ML estimates.

Q: What does ML-r2SCAN give for the (113) surface of Mn3Ir8 in C2/m?
A: The adsorption energy of H by r2SCAN is -0.7 eV.

Q: What does ML-RPBE give for TaZr₇N₈(100) in Fm-3m?
A: The adsorption energy of HCOO by RPBE is -2.6 eV.